To the reader: each result here is what a machine-learned model estimates the named functional would give, not a calculation or measurement. Some random noise has been added.

The pair binding energy (energy of the isolated neutral defects minus that of the neutral pair) obtained with ML-predicted HSE06 for Al occupying one Si site with Au substituting for Ge as its nearest neighbour in SiGe is about 0.36 eV.
The incremental binding energy (separate cluster and interstitial minus the combined complex, all neutral) that ML-predicted HSE06 assigns to a single Na interstitial added to a vacant site bordered by three B in substitutional positions in silicon is 3.75 eV.
In this work, the neutral-pair binding energy (positive when the pair is more stable than its separate neutral parts) for a single Y atom replacing Ge directly beside one Ta atom in an interstitial position in SiGe (F-43m) at the ML-predicted HSE06 level is 2.43 eV.
At the ML-predicted HSE06 level, the cumulative binding energy for a vacant site bordered by three P and one Mg in substitutional positions in Ge (Fd-3m) (remark: all defects neutral) is about 5.80 eV.
System: an extra Zn atom between lattice sites bound to the S4V complex in Si; functional: ML-predicted HSE06; interstitial binding energy (relative to the existing neutral cluster and a distant neutral interstitial, positive if bound): 0.8 eV.
The predicted neutral complex binding energy for the first-neighbour pair formed by the Hf interstitial and substitutional vanadium on the Si site in SiGe (F-43m), using ML-predicted HSE06, is 1.8 eV.
The defect-pair binding energy (all species neutral, positive for attraction) for the 1NN complex of the B_Si substitutional defect with S at an interstitial site in SiGe, ordered as zinc blende (the real alloy is random), according to ML-predicted HSE06, is 0.8 eV.
In this work, the binding energy (cost of moving the two defects far apart, all species neutral) for the nearest-neighbour pair of one Ni atom in an interstitial position and an interstitial Hf atom in Si (Fd-3m) at the ML-predicted HSE06 level is about 1.2 eV.
In ML-predicted HSE06, the incremental binding energy (separate cluster and interstitial minus the combined complex, all neutral) associated with a single H interstitial attached to a vacancy with four Sb on neighbouring lattice sites in Si is 1.2 eV.
Property: interstitial detachment energy (cost of moving the added interstitial far from the cluster, all species neutral); system: interstitial Mn held at the vacancy-dopant cluster N2V in Si (Fd-3m); ML-predicted HSE06 value: 2.3 eV.
Result for the nearest-neighbour pair of the B interstitial and Ag substituting for Si in SiGe (F-43m), ML-predicted HSE06 level, defect binding energy (pair and separate parts all uncharged, positive means bound): about 2.8 eV.
ML-predicted HSE06 predicts the interstitial-to-cluster binding energy for a vacant site bordered by one Sb in substitutional positions in silicon after capturing interstitial Na (remark: all defects neutral) to be 2.4 eV.
Entry for an extra Zn atom between lattice sites attached to a vacancy with two Be on neighbouring lattice sites in germanium (remark: all defects neutral): ML-predicted HSE06 interstitial trapping energy = 3.6 eV.
Within ML-predicted HSE06, the interstitial-to-cluster binding energy for one Cu atom in an interstitial position bound to a vacancy with two Sb on neighbouring lattice sites in Si (remark: all defects neutral) comes to 3.3 eV.
Using ML-predicted HSE06, we find that the pairwise binding energy for the 1NN complex of interstitial Au with the W_i defect in Si (remark: all defects neutral) is 0.68 eV.
